Estimates for ideal, clean interfaces

PdCu₃(110) on a hexagonal C(0001) substrate | ML-predicted r2SCAN+rVV10 | work of separation: 0.7 J/m²
P4/nmm CuMnAs(001) on I4/mmm Ba2SnO4(001) | ML-predicted r2SCAN+rVV10 (remark: this method failed a lab check: work of separation) | work of separation: 0.9 J/m²
Pd₄Se(001) on a Bi₂SiO₅(110) substrate | ML-predicted r2SCAN+rVV10 (remark: this method failed a lab check: work of separation) | work of separation: 1.4 J/m²
TaRu(101) on a SnSb₂Te₄(0001) substrate | ML-predicted r2SCAN+rVV10 (remark: this method failed a lab check: work of separation) | work of separation: 1.5 J/m²
YMg(110) on a Dy(101̄0) substrate | ML-predicted r2SCAN+rVV10 | work of separation: 2 J/m²
Ga(100) on a TiAl₃(001) substrate | ML-predicted r2SCAN+rVV10 | work of separation: 2.9 J/m²
TaAs₂(201̄) on a RuAl₂(111) substrate | ML-predicted r2SCAN+rVV10 (remark: this method failed a lab check: work of separation) | work of separation: 2 J/m²
Cmcm BaZnOS(010) on P4/nmm CaHCl(001) | ML-predicted r2SCAN+rVV10 | work of separation: 0.4 J/m²
Sn(101) on an YB₁₂(110) substrate | ML-predicted r2SCAN+rVV10 | work of separation: 1.9 J/m²
I4/mmm Pr2O2Te(101) on R-3m RbErS2(0001) | ML-predicted r2SCAN+rVV10 | work of separation: 0.9 J/m²
P42/mnm TaO2(100) on P63/mmc Al5C3N(0001) | ML-predicted r2SCAN+rVV10 (remark: this method failed a lab check: work of separation) | work of separation: 1.1 J/m²
Sn(100) on Sc2Si2O7(110) (thortveitite structure) | ML-predicted r2SCAN+rVV10 (remark: this method failed a lab check: a work of adhesion's change between two substrates) | work of separation: 0.4 J/m²
Cu(111) on a PbS(100) substrate | ML-predicted r2SCAN+rVV10 (remark: this method failed a lab check: work of separation) | work of separation: 1.3 J/m²
Ta₂B(101) on a Ca₂Si(100) substrate | ML-predicted r2SCAN+rVV10 (remark: this method failed a lab check: work of separation) | work of separation: 2 J/m²
VB(010) on a TiSe(101̄0) substrate | ML-predicted r2SCAN+rVV10 | work of separation: 2.9 J/m²
Ba₃In₂O₆(001) on an AlO₂H(100) substrate | ML-predicted r2SCAN+rVV10 | work of separation: 0.8 J/m²